| Formula | Functional | Remark | Reversible work per unit area to separate the interface into two free surfaces [J/m²] |
|---|---|---|---|
| Ca(111) on Si-terminated CoSi(111) (FeSi structure) | ML-r2SCAN+rVV10 | this method failed a lab check | 2.66 |
| TiN(001) on YSi(111) (CrB structure) | ML-r2SCAN+rVV10 | this method failed a lab check | 1.41 |